formula  space group  method  remark  estimated energy gap [eV]
TiLiTeO₄F₃  P2₁/c, #14  ML-DD-RSH-CAM with spin-orbit coupling  -  6.5
K2NbBr4F2  C2/m  ML-hybrid DFT (HSE06)  -  2.5
Sc₁₀MgCa₄C₁₀  C2/m, #12  ML-DD-RSH-CAM  -  0.8
C₁₄H₁₀N₄O₆  P2₁/c, #14  ML-hybrid DFT (HSE06)  -  2.9
Ta₂Ba₃O₈  I4₁/a, #88  ML-hybrid DFT (HSE06)  -  6.0
Cu₄DyCaGe₃  P2₁, #4  ML-hybrid DFT (HSE06)  4f levels left out  0.0
DyTeBr  Pnma, #62  ML-hybrid DFT (HSE06)  4f levels left out  2.2
Hf₄GeSe₉  R3̄m, #166  ML-hybrid DFT (HSE06)  -  1.1
Mg₄YKSe₆  P3̄m1, #164  ML-hybrid DFT (HSE06)  -  3.0
GdB₃C₃  P6̄2m, #189  ML-hybrid DFT (HSE06)  -  0.3
Mo₃In₆Se₁₇S₄  Cc, #9  ML-hybrid DFT (HSE06)  -  1.6
DyCuO3  P63cm  ML-hybrid DFT (HSE06)  4f levels left out  1.6
Ga3Ca(O2)4  I4/mcm  ML-hybrid DFT (HSE06)  -  0.8
TiMo₁₅Cr₁₆O₈₈  R3m, #160  ML-hybrid DFT (HSE06)  -  1.6
V₂PdO₆  P1̄, #2  ML-hybrid DFT (HSE06)  -  2.1
GeSiN₂  Pna2₁, #33  ML-DD-r²SCANH with spin-orbit coupling  -  3.5
KAgCeCl6  P-31c  ML-hybrid DFT (HSE06)  -  2.1
CuCrF5  P21/c  ML-hybrid DFT (HSE06)  -  4.0
InGeAsS6  P-31c  ML-hybrid DFT (HSE06)  -  1.2
Zn₃Ba₂Se₅  Imm2, #44  ML-DD-RSH-CAM with spin-orbit coupling  -  2.6
MgLi₂S₂O₈  R3m, #160  ML-hybrid DFT (HSE06)  -  7.7
NiZn₂Na₂₄C₁₆N₄O₁₇  P1, #1  ML-hybrid DFT (HSE06)  -  2.7
In₄CuTl₃Se₈  P2₁, #4  ML-hybrid DFT (HSE06)  -  1.5
MgRe2I7Br3  Cmce  ML-hybrid DFT (HSE06)  -  1.8